Formula & Symmetry & System & Functional & Remark & Result \\
\hline
ZnP2 & P21/c & Si on P's site & an ML model of the study of a defect (r2SCAN, against HSE06's band edges) & further charges may be stable & defect's formation energy in mid-gap, under the growth that favours it 1.3 eV \\
Cu$_3$Au(111)/In$_2$O$_3$(0001) (corundum structure) interface & - & - & ML-r2SCAN+rVV10 with HSE06 band edges & - & electron barrier 0.0 eV \\
Fm-3m TbN(100) on F-43m ScNiSb(110) & - & - & ML-r2SCAN+rVV10 & this method failed a lab check & work of separation 1.3 J/m² \\
BaO & P6$_3$/mmc, hexagonal & - & ML-r2SCAN, quasi-harmonic to first order & - & mean linear thermal expansion at 300 K by r2SCAN 16 10⁻⁶/K \\
HfPdH$_5$ & Cmcm, orthorhombic & - & ML-HSE06 & - & estimated band gap 0.0 eV \\
MgTiNi$_2$ & Fm$\bar{3}$m, cubic & - & ML-r2SCAN & - & estimated band gap 0.0 eV \\
RbGa3Hf2N6 & P-3m1 & - & ML-r2SCAN & - & shear modulus 81 GPa \\
Pca21 PtGeSe(010) on P6222 NbSi2(0001) & - & - & ML-r2SCAN+rVV10 & this method failed a lab check & work of separation 2.0 J/m² \\
LaOCl(001) (P4/nmm)/TlBr(110) (Pm$\bar{3}$m) junction & - & - & ML-r2SCAN+rVV10 with HSE06 band edges & - & valence offset (film less substrate) -1.8 eV \\
MgP$_2$ & P4$_3$2$_1$2, tetragonal & P vacancy (V$_{P}$) & ML-DD-RSH-CAM & further charges may be stable & transition level above valence band (0/-1) 1.5 eV \\
WZr/ZrO$_2$ stack & - & - & ML-r2SCAN & a learned potential made the glass & unrelaxed work of separation 3.8 J/m² \\
RuHf/HfSiO$_4$ stack & - & - & ML-r2SCAN & a learned potential made the glass; this method failed a lab check & effective work function 4.1 eV \\
Gd$_4$N$_2$Se$_3$ & C2/m, monoclinic & (001) surface plane, from the bulk band edges & ML-r2SCAN & - & ionization potential 5.5 eV \\
Li$_3$FeAl$_2$O$_6$ & C2/m, monoclinic & (100) surface plane, from the bulk band edges & ML-HSE06 & - & ionization potential 6.3 eV \\
CuRe2(NH3)4O8 & P-1 & - & ML-r2SCAN+rVV10 & - & mean electron effective mass 20 electron masses \\
HgZnTe$_2$ & P3m1, trigonal & (11$\bar{2}$0) surface plane & ML-r2SCAN & - & ionization potential 5.2 eV \\